These calculated values have been blurred a little, so none is exact

{"formula": "AlN", "sg": "P63mc", "case": "Y hopping via vacancies, wurtzite, on Al's site, paired with a vacancy of Al, charge -3", "xc": "approximate r2SCAN", "activation energy for migration (within the (0 0 1) plane) [eV]": 3.02}